compound  method  remark  mass density ρm [g/cc]
amorphous germanium-silicon-selenium-sulfur (15 at.% Ge, 40 at.% Si, 39 at.% Se and 6 at.% S)  ML-r2SCAN+rVV10  a learned potential made the glass  3.49
a-Zr19.4La7.8Nb3.4Hf3.4O65.9  ML-r2SCAN+rVV10  a learned potential made the glass  6.01
amorphous indium-antimony-selenium (21 at.% In, 30 at.% Sb and 49 at.% Se)  ML-r2SCAN+rVV10  a learned potential made the glass  5.60
zirconium-yttrium-indium amorphous alloy (56 at.% Zr, 29 at.% Y and 15 at.% In)  ML-r²SCAN  a learned potential made the glass  5.93
amorphous tantalum-silicon-antimony-tellurium (16 at.% Ta, 15 at.% Si, 17 at.% Sb and 52 at.% Te)  ML-r2SCAN+rVV10  a learned potential made the glass  6.01
a-Ge22Ti6Te2.7Hf2.7O66.7  ML-r2SCAN+rVV10  a learned potential made the glass  4.32
a-Zn19.8In13.5Zr8.9O57.8  ML-r2SCAN+rVV10  a learned potential made the glass  6.01
a-Si19Zn12.8B7O61.2  ML-r2SCAN+rVV10  a learned potential made the glass  3.01